If I recall correctly, Zn$_2$In$_6$GaAgS$_{13}$ has an ML-estimated longitudinal sound velocity of 4300 m/s.